Crystal & Symmetry & Case & Theory & Remark & Result \\
\hline
Zr3Ir on diamond(001) & - & - & ML-r2SCAN & - & interface energy 2.84 J/m² \\
Sc3Al8Pd3Pt & P4/mmm & - & ML-r2SCAN & - & plasma frequency 3.98 eV \\
Na$_{2}$CaC$_{2}$O$_{6}$ & C2/m & - & ML-HSE06 & - & predicted band gap 6.28 eV \\
Mo$_{2}$CrTe$_{4}$S$_{2}$ & Pc & - & ML-HSE06 & - & predicted band gap 0.00 eV \\
film of NiAl(110) on bixbyite-type Sc$_{2}$O$_{3}$(110) & - & - & ML-r²SCAN+rVV10 with HSE06 band edges & - & electron barrier 2.03 eV \\
Pb$_{4}$SBrClO$_{2}$ & Pnma & - & ML-r²SCAN+rVV10 & - & predicted band gap 2.05 eV \\
VRh$_{3}$ deposited on ZnSe(001) & - & - & ML-r²SCAN with HSE06 band edges & this method failed a lab check & electron barrier 1.33 eV \\
Na2CeNpCl8 & Pnma & - & ML-r²SCAN+U & - & hole mass 39 m_e \\
ordered Mg$_{11}$As$_{4}$Se$_{2.5}$S$_{2.5}$ & R$\bar{3}$m & (01$\bar{1}$5)-oriented surface & ML-r2SCAN & - & surface energy 0.67 J/m² \\
Al$_{3}$Hf$_{4}$ & P6/mmm & Al/Hf site exchange, charge: 0 & ML-r2SCAN & - & energy to exchange two nearby atoms 2.80 eV \\
CrSCl (chromium thiochloride) & Pmmn & - & ML-r²SCAN+rVV10 & - & shear modulus 26.6 GPa \\
Nb$_{2}$CeCaO$_{8}$ & C2 & at 300 K & ML-r2SCAN & - & isotopically pure lattice thermal conductivity 2.57 W/(m K) \\
hexagonal Ta$_{2}$GaC(0001)/trigonal SiO$_{2}$(10$\bar{1}$0) interface & - & - & ML-r²SCAN+rVV10 with HSE06 band edges & this method failed a lab check & electron barrier 2.82 eV \\
Re solute in Cu at 500 K & - & - & ML-r2SCAN & - & free energy of segregation to grain boundaries -0.26 eV \\
PdTl$_{2}$Se$_{2}$ & Pbam & - & ML-HSE06 & - & predicted band gap 0.00 eV \\
In0.875Ga0.125As/AlP on InP(110) & - & - & ML-HSE06+SOC & this method failed a lab check & electron barrier from the first layer into the second 0.41 eV \\
film of Al$_{3}$Sc(111) on molybdenum disilicide-type MoSi$_{2}$(001) & - & - & ML-r²SCAN+rVV10 & this method failed a lab check & work of separation 2.72 J/m² \\
MgCuBi6Se8O9 & P222 & - & ML-HSE06 & without LO-TO splitting & highest zone-center phonon frequency 654 cm⁻¹ \\
ScIn$_{2}$BiO$_{6}$ & R3 & - & ML-r²SCAN+U & - & mean electron effective mass 0.96 electron masses \\
Cu$_{3}$Zr & P4/mmm & (1 0 2)-oriented surface & ML-r2SCAN & - & work function 4.02 eV \\
Fm-3m GeTe(100) on I4/mmm Ca4As2O(001) & - & - & ML-r²SCAN+rVV10 with HSE06 band edges & - & valence offset (film less substrate) 0.99 eV \\
amorphous Ti0.8Be0.2O1.8 on 4H-SiC & - & - & ML-r²SCAN with hybrid band edges & a learned potential made the glass; this method failed a lab check & electron barrier -0.36 eV \\
In$_{2}$CaGe$_{2}$O$_{8}$ & P$\bar{1}$ & point defect N$_{O}$ & ML-HSE06 & further charges may be stable & transition level above valence band (0/-1) 2.30 eV \\
NiSeO$_{3}$ (nickel(II) selenite) & Pnma & (0 0 1)-oriented surface & ML-r²SCAN+U & - & surface energy 0.43 J/m² \\
SiLaON glass (34.3 at.% Si, 3.4 at.% La, 39.2 at.% O and 23 at.% N) & - & - & an ML model of a learned potential & - & density 3.02 g/cm³ \\
cubic NbRh$_{3}$(110)/cubic TiC(100) stack & - & - & ML-r²SCAN+rVV10 & this method failed a lab check & work of separation 3.61 J/m² \\
amorphous Cu62Lu38 oxynitride with 26% N & - & - & ML-r²SCAN+rVV10 & a learned potential made the glass & density 7.65 g/cm³ \\
PbH$_{2}$F$_{4}$ & I4/m & point defect Va$_{F}$ & ML-r²SCAN with HSE06 band edges & further charges may be stable & transition level above valence band (+1/0) 4.70 eV \\
Cd$_{2}$Ga$_{3}$PW$_{2}$N$_{10}$ & P2$_{1}$/c & neutral point defect Va$_{P}$, P-rich & ML-r2SCAN & - & formation energy 7.58 eV \\
GaW electrode on a-HfO$_{2}$ & - & - & ML-r2SCAN & a learned potential made the glass; this method failed a lab check & effective work function 3.94 eV \\
tin gallium silicon hafnium oxide glass (Sn$_{0.67}$Ga$_{0.19}$Si$_{0.07}$Hf$_{0.07}$O$_{1.905}$) & - & - & ML-r²SCAN+rVV10 & a learned potential made the glass & Young's modulus 126 GPa \\
LaReSi4 & C2/m & (001) surface & ML-r2SCAN & - & surface energy 1.24 J/m² \\